Surrogate-model predictions

Q: What does ML-r2SCAN give for diffusion of the C_Si-Vac_Si complex in Si (neutral charge state)?
A: The migration barrier is 2.65 eV.